Machine-learning estimates, not calculations

ML-r2SCAN+rVV10 predicts that a cubic NiAl(111)/monoclinic GeS2(001) stack (remark: this method failed a lab check: work of separation) has a work per unit area to separate the interface into two free surfaces of 1.36 J/m2.
ML-r2SCAN+rVV10 gives CoAl(110)/MoO3(100) (molybdite type) (remark: this method failed a lab check: a work of adhesion's change between two substrates) a reversible work per unit area to separate the interface into two free surfaces of 1.54 J/m2.
ML-r2SCAN+rVV10 gives an orthorhombic ScGe2(010)/CsCl-type TmTl(110) stack a work per unit area to separate the interface into two free surfaces of 2.24 J/m2.
ML-r2SCAN+rVV10 gives Pnma YAlO3(100) on C2/c LiTa3O8(110) a work per unit area to separate the interface into two free surfaces of 1.01 J/m2.
ML-r2SCAN+rVV10 predicts that a cubic Ir(100)/cubic Ge(100) stack (remark: this method failed a lab check: work of separation) has a work per unit area to separate the interface into two free surfaces of 3.55 J/m2.
ML-r2SCAN+rVV10 gives Li(110) on Y2SiO5(−111) (X2 oxyorthosilicate structure) (remark: this method failed a lab check: a work of adhesion's change between two substrates) a reversible work per unit area to separate the interface into two free surfaces of 1.22 J/m2.
ML-r2SCAN+rVV10 predicts that Pm-3m LaPb3(100) on I4/mcm Nb5Si3(110) has a work per unit area to separate the interface into two free surfaces of 2.62 J/m2.
ML-r2SCAN+rVV10 predicts that a rhombohedral ZnGeO3(0001)/hexagonal CdSe(0001)B stack has a work per unit area to separate the interface into two free surfaces of 0.78 J/m2.
ML-r2SCAN+rVV10 gives P21/m NbSe3(10-1) on P-421m BaS3(101) (remark: this method failed a lab check: work of separation) a work per unit area to separate the interface into two free surfaces of 0.37 J/m2.
ML-r2SCAN+rVV10 gives a trigonal MgCl2(0001)/half-Heusler YPtSb(110) stack a work per unit area to separate the interface into two free surfaces of 0.32 J/m2.
ML-r2SCAN+rVV10 predicts that a rock-salt NdS(100)/tetragonal LaCuOSe(101) stack (remark: this method failed a lab check: work of separation) has a work per unit area to separate the interface into two free surfaces of 1.09 J/m2.
ML-r2SCAN+rVV10 predicts that Pnma TiB(101) on P42/mmc PtS(110) (remark: this method failed a lab check: work of separation) has a work per unit area to separate the interface into two free surfaces of 4.67 J/m2.
ML-r2SCAN+rVV10 gives a cubic BaSnO3(110)/tetragonal CuInSe2(103) stack a work per unit area to separate the interface into two free surfaces of 1 J/m2.
ML-r2SCAN+rVV10 gives a tetragonal CuAu(101)/orthorhombic SrCaSi(100) stack (remark: this method failed a lab check: work of separation) a work per unit area to separate the interface into two free surfaces of 1.69 J/m2.
ML-r2SCAN+rVV10 predicts that an orthorhombic IrSi(101)/fcc Pb(111) stack has a work per unit area to separate the interface into two free surfaces of 1.75 J/m2.
ML-r2SCAN+rVV10 predicts that an orthorhombic TiGe2(001)/trigonal PtSe2(0001) stack has a work per unit area to separate the interface into two free surfaces of 0.83 J/m2.
ML-r2SCAN+rVV10 gives a cubic CdTe(110)/rhombohedral RbLaO2(10-14) stack a work per unit area to separate the interface into two free surfaces of 0.48 J/m2.
ML-r2SCAN+rVV10 predicts that a C15 PrMg2(111)/cubic CoSi(100) stack has a work per unit area to separate the interface into two free surfaces of 2.93 J/m2.
ML-r2SCAN+rVV10 gives Pm-3m FeCo(110) on P-43m Cu3TaTe4(100) (remark: this method failed a lab check: work of separation) a work per unit area to separate the interface into two free surfaces of 1.69 J/m2.
ML-r2SCAN+rVV10 predicts that a hexagonal Zr5Ge3(10-10)/cubic ZrRh3(100) stack has a work per unit area to separate the interface into two free surfaces of 4.93 J/m2.
ML-r2SCAN+rVV10 gives a CsCl-type PrHg(111)/fcc Al(100) stack a work per unit area to separate the interface into two free surfaces of 1.92 J/m2.
ML-r2SCAN+rVV10 gives an anti-ThCr2Si2-type Gd2BiO2(001)/rhombohedral YOF(01-12) stack (remark: this method failed a lab check: work of separation) a work per unit area to separate the interface into two free surfaces of 1.59 J/m2.
ML-r2SCAN+rVV10 gives Pnma Ni2Si(100) on P-421c Pd4S(001) a work per unit area to separate the interface into two free surfaces of 4.12 J/m2.
ML-r2SCAN+rVV10 gives an orthorhombic Ag3AsS4(010)/trigonal La2O3(0001) stack a work per unit area to separate the interface into two free surfaces of 0.66 J/m2.